{"compound": "hexagonal SrPdSe₃", "space_group": "No. 180", "method": "ML-r2SCAN", "electron effective mass [electron masses]": 0.6}
{"compound": "monoclinic Ga₄O₅", "space_group": "No. 7", "method": "ML-r2SCAN", "formation energy [eV per atom]": -1.9}